Neural-network predictions for real and hypothetical materials (not simulated directly).

Crystal, Symmetry, Method, Remark, Result
amorphous Al0.52Si0.33Y0.15O1.665, -, ML-DFT-r2SCAN, a learned potential made the glass, low-frequency dielectric constant 8.0
ordered Cd0.5Zn0.5SnSb2, R-3, ML-r2SCAN+rVV10, without LO-TO splitting, ω_max(Γ) 198 cm^-1
Y3BiSe6, Cmc2_1, ML-DFT-r2SCAN, -, formation energy -1.70 eV atom⁻¹
SrSn2Ge2Sb2, R-3m, ML-r2SCAN+rVV10, -, predicted band gap Eg 0.00 eV